Calculated results with some random noise added

silicon, Au on Si's site next to interstitial Mn
functional: approximate HSE06
transition level for 0/-1 relative to the VBM: 1.42 eV